K0.5Na0.5TaO3/La0.5Y0.5AlO3 heterostructure, strained to K0.5Na0.5Ta0.75Nb0.25O3 (001) by an ML model of a dielectric-dependent hybrid + SOC (remark: this method failed a lab check) → electron barrier from K0.5Na0.5TaO3 into La0.5Y0.5AlO3 2.75 eV
CaZrO3/NaSbO3 heterostructure, strained to SrHf0.5Ge0.5O3 (001) by an ML model of a dielectric-dependent hybrid + SOC (remark: this method failed a lab check) → electron barrier from CaZrO3 into NaSbO3 -3.52 eV
β-Al0.5In0.25Ga1.25O3/β-AlGaO3 heterostructure, strained to β-Al0.25In0.25Ga1.5O3 (010) by an ML model of a dielectric-dependent hybrid + SOC (remark: this method failed a lab check) → electron barrier from β-Al0.5In0.25Ga1.25O3 into β-AlGaO3 0.81 eV
Na0.5Ag0.5NbO3/AgTaO3 heterostructure, strained to SrTiO3 (001) by an ML model of a dielectric-dependent hybrid + SOC (remark: this method failed a lab check) → electron barrier from Na0.5Ag0.5NbO3 into AgTaO3 0.63 eV
β-AlIn0.25Ga0.75O3/β-Al0.5In0.5GaO3 heterostructure, strained to β-Al0.25In0.25Ga1.5O3 (−201) by an ML model of a dielectric-dependent hybrid + SOC (remark: this method failed a lab check) → electron barrier from β-AlIn0.25Ga0.75O3 into β-Al0.5In0.5GaO3 -0.45 eV
Ca0.5Pb0.5Zr0.75Hf0.25O3/NaTa0.5Sb0.5O3 heterostructure, strained to BiScO3 (001) by an ML model of a dielectric-dependent hybrid + SOC (remark: this method failed a lab check) → electron barrier from Ca0.5Pb0.5Zr0.75Hf0.25O3 into NaTa0.5Sb0.5O3 -1.10 eV
Sr0.5Ca0.5Zr0.5Ti0.5O3/LaAl0.75Lu0.25O3 heterostructure, strained to SrTiO3 (001) by an ML model of a dielectric-dependent hybrid + SOC (remark: this method failed a lab check) → electron barrier from Sr0.5Ca0.5Zr0.5Ti0.5O3 into LaAl0.75Lu0.25O3 1.81 eV
SrHf0.5Ge0.5O3/LaGa0.25Sc0.75O3 heterostructure, strained to SrTiO3 (001) by an ML model of a dielectric-dependent hybrid + SOC (remark: this method failed a lab check) → electron barrier from SrHf0.5Ge0.5O3 into LaGa0.25Sc0.75O3 -0.10 eV
Sr0.5Ca0.5TiO3/LaScO3 heterostructure, strained to SrTiO3 (001) by an ML model of a dielectric-dependent hybrid + SOC (remark: this method failed a lab check) → electron barrier from Sr0.5Ca0.5TiO3 into LaScO3 2.52 eV
CaZr0.25Sn0.75O3/SrTiO3 heterostructure, strained to CaSnO3 (001) by an ML model of a dielectric-dependent hybrid + SOC (remark: this method failed a lab check) → electron barrier from CaZr0.25Sn0.75O3 into SrTiO3 -1.30 eV
β-Al0.5In0.25Ga1.25O3/β-Al0.5In0.5GaO3 heterostructure, strained to β-Al1.5Ga0.5O3 (010) by an ML model of a dielectric-dependent hybrid + SOC (remark: this method failed a lab check) → electron barrier from β-Al0.5In0.25Ga1.25O3 into β-Al0.5In0.5GaO3 -0.39 eV
β-(Al0.375Ga0.625)2O3/β-(In0.25Ga0.75)2O3 heterostructure, strained to β-Al0.5Ga1.5O3 (010) by an ML model of a dielectric-dependent hybrid + SOC (remark: this method failed a lab check) → electron barrier from β-Al0.75Ga1.25O3 into β-In0.5Ga1.5O3 -1.35 eV